# Neural-network predictions for materials that may not exist

Crystal, Symmetry, System, Method, Remark, Ionization potential (IP) [eV]
BeKP(0001), P63/mmc, -, ML-r²SCAN, -, 1.2
Pr2LiSbO6(100), P21/c, -, ML-r²SCAN, 4f levels left out, 5.7
LiAl2SbO6, R3, (0001) surface, ML-PBEsol, -, 6.3
Be3MgS4(102), I-42m, -, ML-r²SCAN, -, 6.6